Estimates for ideal, clean interfaces

Ag(111) on VN(110) (rock salt structure) | surrogate r2SCAN+rVV10 (remark: this method has passed no lab check, and failed one on pairs that react) | ideal work of separation 1.95 J/m²
Pm-3m Ti3InN(100) on C2/m CuAl(001) | surrogate r2SCAN+rVV10 | ideal work of separation 2.94 J/m²
cubic AuZn(110) on trigonal Ag2BaS2(10-11) | surrogate r2SCAN+rVV10 (remark: this method failed a lab check: work of separation) | ideal work of separation 0.98 J/m²
cubic BAs(111)B on rhombohedral RbHoO2(0001) | surrogate r2SCAN+rVV10 | ideal work of separation 0.53 J/m²
tetragonal Mn2Au(110) on cubic YPt3(110) | surrogate r2SCAN+rVV10 | ideal work of separation 3.69 J/m²
orthorhombic Cu2GeTe3(101) on hexagonal Cr2AlC(0001) | surrogate r2SCAN+rVV10 | ideal work of separation 3.04 J/m²
cubic Fe3Al(111) on cubic Pd(111) | surrogate r2SCAN+rVV10 | ideal work of separation 4.07 J/m²
Pm-3m ZrRu(100) on I41/amd Zr9S2(001) | surrogate r2SCAN+rVV10 | ideal work of separation 5.19 J/m²